Machine-learning estimates for real and hypothetical materials

Q: What does ML-r²SCAN+rVV10 give for amorphous C7Si93 (2.324 g/cc) (remark: a learned potential made the glass)?
A: The Young's modulus is 122 GPa.

Task: estimate the ML-r²SCAN+rVV10 result for amorphous Ge41As36Se23 (remark: a learned potential made the glass).
Answer: Young's modulus 40 GPa

Q: What does ML-r²SCAN+rVV10 give for amorphous Se63Ge21Sb16 (remark: a learned potential made the glass)?
A: The Young's modulus is 17 GPa.

Task: estimate the ML-r²SCAN+rVV10 result for amorphous B44Hf41Bi15 oxide (remark: a learned potential made the glass).
Answer: Young's modulus 82 GPa

Q: What does ML-r²SCAN+rVV10 give for amorphous Sc88Bi12 oxide (remark: a learned potential made the glass)?
A: The Young's modulus is 124 GPa.

Task: estimate the ML-r²SCAN+rVV10 result for amorphous Si0.78Al0.22O0.76N0.76 (remark: a learned potential made the glass).
Answer: Young's modulus 171 GPa

Task: estimate the ML-r²SCAN+rVV10 result for amorphous Te54P30Se16 (remark: a learned potential made the glass).
Answer: Young's modulus 18 GPa

Q: What does ML-r²SCAN+rVV10 give for amorphous Se47Sb43As10 (remark: a learned potential made the glass)?
A: The Young's modulus is 21 GPa.

Q: What does ML-r²SCAN+rVV10 give for amorphous Hf41Al30Si29 oxide (remark: a learned potential made the glass)?
A: The Young's modulus is 118 GPa.

Q: What does ML-r²SCAN+rVV10 give for amorphous Al2O3–TiO2–HfO2 (34.2 mol% Al2O3, 37.6 mol% TiO2, 28.2 mol% HfO2) (remark: a learned potential made the glass)?
A: The Young's modulus is 147 GPa.

Task: estimate the ML-r²SCAN+rVV10 result for amorphous TiO2-GeO2 (molar ratio 59:41) (remark: a learned potential made the glass).
Answer: Young's modulus 85 GPa

Q: What does ML-r²SCAN+rVV10 give for amorphous Si46C27B12N15 at 2.721 g/cm³ (remark: a learned potential made the glass)?
A: The Young's modulus is 241 GPa.

Q: What does ML-r²SCAN+rVV10 give for amorphous SiO2–TiO2–B2O3 (61.5 mol% SiO2, 26.8 mol% TiO2, 11.7 mol% B2O3) (remark: a learned potential made the glass)?
A: The Young's modulus is 54 GPa.

Task: estimate the ML-r²SCAN result for amorphous Fe66B24Hf10 (remark: a learned potential made the glass; the modulus is about 15% above a fully relaxed glass's).
Answer: Young's modulus 172 GPa

Q: What does ML-r²SCAN+rVV10 give for amorphous TiO2–SiO2–Ga2O3 (46.7 mol% TiO2, 42.2 mol% SiO2, 11.1 mol% Ga2O3) (remark: a learned potential made the glass)?
A: The Young's modulus is 80 GPa.

Q: What does ML-r²SCAN give for amorphous Nb81N19 (remark: a learned potential made the glass; the modulus is about 15% above a fully relaxed glass's)?
A: The Young's modulus is 156 GPa.